Machine-learning estimates, not calculations

crystal, system, method, remark, (+2/+1) charge transition level above the VBM [eV]
sapphire (aluminum(III) oxide), Hf-Ni pair (Hf_Al–Ni_Al), surrogate HSE06, shallow levels aren't counted, 0.61